Surrogate-model predictions

With surrogate hybrid DFT (HSE06), we obtain for In on Si's site next to Mg on Si's site in diamond cubic Si [Fd-3m] a binding energy for E_F at the VBM (isolated defects minus complex) of 1.64 eV.
Calculations on scandium replacing zirconium next to calcium replacing hafnium in HfZrO₄ [Pc, No. 7] (an ordered alloy) with ML-estimated hybrid DFT (HSE06) yield a binding energy for Fermi level at the host's own trapped hole's level (isolated defects minus complex) of 0.96 eV.
With ML-predicted hybrid DFT (HSE06), we obtain for germanium replacing molybdenum next to arsenic replacing molybdenum in molybdenite (MoS₂) [P6₃/mmc, No. 194] a binding energy for neutral pair from neutral constituents (isolated defects minus complex) of 0.28 eV.
With surrogate hybrid DFT (HSE06), we obtain for an oxygen vacancy next to carbon replacing zinc in ZnO a binding energy for C_Zn⁺ + V_O⁰ -> (C_Zn–V_O)⁺ (isolated defects minus complex) of 0.87 eV.
With ML-estimated hybrid DFT (HSE06), we obtain for the nitrogen self-interstitial next to manganese replacing aluminum in AlN a binding energy for Mn_Al⁻ + Nᵢ⁰ -> (Mn_Al–Nᵢ)⁻ (isolated defects minus complex) of 1.23 eV.
Calculations on scandium replacing tin next to aluminum replacing tin in alpha-SnO with estimated hybrid DFT (HSE06) yield a binding energy for Al_Sn⁺ + Sc_Sn⁻ -> (Al_Sn–Sc_Sn)⁰ (isolated defects minus complex) of 0.39 eV.
Calculations on sodium replacing aluminum next to iron replacing aluminum in sapphire (Al₂O₃) with estimated hybrid DFT (HSE06) yield a binding energy for E_F at midgap (isolated defects minus complex) of 0.33 eV.
With estimated hybrid DFT (HSE06), we obtain for a fluorine interstitial next to zinc replacing boron in c-BN a binding energy for Zn_B⁻ + Fᵢ⁺ -> (Zn_B–Fᵢ)⁰ (isolated defects minus complex) of 1.62 eV.
With ML-predicted hybrid DFT (HSE06), we obtain for a manganese interstitial next to oxygen replacing nitrogen in GaN a binding energy for O_N⁺ + Mnᵢ²⁺ -> (O_N–Mnᵢ)³⁺ (isolated defects minus complex) of -1.32 eV.
With surrogate hybrid DFT (HSE06), we obtain for an iron interstitial next to a nitrogen substitutional in cubic diamond (C) a binding energy for N_C⁻ + Feᵢ⁰ -> (N_C–Feᵢ)⁻ (isolated defects minus complex) of 2.68 eV.
Calculations on sulfur replacing oxygen next to magnesium replacing zirconium in monoclinic ZrO₂ with surrogate hybrid DFT (HSE06) yield a binding energy for Mg_Zr²⁻ + S_O²⁺ -> (Mg_Zr–S_O)⁰ (isolated defects minus complex) of 1.92 eV.
With estimated hybrid DFT (HSE06), we obtain for a potassium interstitial next to titanium replacing hafnium in m-HfO₂ a binding energy for neutral pair from neutral constituents (isolated defects minus complex) of 2.59 eV.